{"formula": "IrPd5Sc6 intermetallic", "sg": "Cmmm", "xc": "ML-r²SCAN", "R at λ = 633 nm [%]": 58}
{"formula": "KSrLaAg", "sg": "P4mm", "xc": "ML-r²SCAN", "R at λ = 633 nm [%]": 62}
{"formula": "NiRh2", "sg": "I4/mmm", "xc": "ML-r²SCAN", "R at λ = 633 nm [%]": 78}
{"formula": "Ti4TaPd3 intermetallic", "sg": "I4/mmm", "xc": "ML-r²SCAN", "R at λ = 633 nm [%]": 61}
{"formula": "Al1 Ba2 Ge3", "sg": "Cm", "xc": "ML-r²SCAN", "R at λ = 633 nm [%]": 40}
{"formula": "YScPtAl intermetallic", "sg": "F-43m", "xc": "ML-r²SCAN", "R at λ = 633 nm [%]": 43}
{"formula": "Sc2AuZn3 intermetallic", "sg": "Fmmm", "xc": "ML-r²SCAN", "R at λ = 633 nm [%]": 58}
{"formula": "La3Mg4Ir4", "sg": "Immm", "xc": "ML-r²SCAN", "R at λ = 633 nm [%]": 58}
{"formula": "Y2Zr2Sc2Be2B5C5", "sg": "P-6m2", "xc": "ML-r²SCAN", "R at λ = 633 nm [%]": 40}
{"formula": "yttrium manganese phosphide (Y2Mn12P7)", "sg": "P-6", "xc": "ML-r²SCAN", "R at λ = 633 nm [%]": 50}
{"formula": "LaAgZnGa2 intermetallic", "sg": "I-4m2", "xc": "ML-r²SCAN", "R at λ = 633 nm [%]": 51}
{"formula": "hafnium indium carbide (Hf4InC3)", "sg": "P63/mmc", "xc": "ML-r²SCAN", "R at λ = 633 nm [%]": 51}
{"formula": "Nb1 Se4 Te1", "sg": "C2/c", "xc": "ML-r2SCAN+rVV10", "R at λ = 633 nm [%]": 42}
{"formula": "LaNiAl4 intermetallic", "sg": "Pmma", "xc": "ML-r²SCAN", "R at λ = 633 nm [%]": 60}
{"formula": "indium rhodium selenide (InRh4Se8)", "sg": "F-43m", "xc": "ML-r2SCAN+rVV10", "R at λ = 633 nm [%]": 41}
{"formula": "titanium phosphide (Ti4P3)", "sg": "I-43d", "xc": "ML-r²SCAN", "R at λ = 633 nm [%]": 57}